Estimated by a model fitted to DFT

A defect pair of chlorine incorporated on the arsenic sublattice and magnesium incorporated on the gallium sublattice (ClAs–MgGa) in zinc blende GaAs in No. 216 was studied in ML-HSE06 (remark: shallow levels aren't counted), where its transition level above valence band (+1/-1) equals 1.23 eV.

Vacancy-mediated magnesium diffusion on the carbon sublattice in rock salt TiC was studied in ML-r2SCAN, where its migration barrier equals 4.78 eV.

Migration of the arsenic interstitial in bixbyite Y2O3 (1+ charge state) was studied in estimated r2SCAN, where its migration barrier equals 1.04 eV.

Within surrogate HSE06, a defect pair of indium incorporated on the aluminum sublattice and interstitial aluminum (In(Al)–Al(i)) in rhombohedral LaAlO3 in No. 167 is found to have a binding energy (positive if they attract) (between neutral defects) of 0.35 eV.

Si on Al's site next to Te on O's site in alpha-Al2O3 in R-3c was studied in ML-estimated HSE06, where its binding energy (positive if they attract) (Si_Al(-3) + Te_O(0) → Si_Al–Te_O(-3)) equals 1.56 eV.

Within estimated HSE06, P on Si's site next to Zn on Si's site in Si2N2O in Cmc21 (remark: shallow levels aren't counted) is found to have a transition level above valence band (0/-1) of 1.45 eV.

Within ML-estimated HSE06, a defect pair of niobium incorporated on the indium sublattice and sulfur incorporated on the phosphorus sublattice (NbIn–SP) in zinc blende InP in No. 216 is found to have a binding energy (positive if they attract) (Nb_In(+1) + S_P(+1) → Nb_In–S_P(+2)) of -0.28 eV.

Within surrogate HSE06, Mg on Ga's site next to interstitial K in wurtzite GaN in P63mc is found to have a binding energy (positive if they attract) (between neutral defects) of 3.74 eV.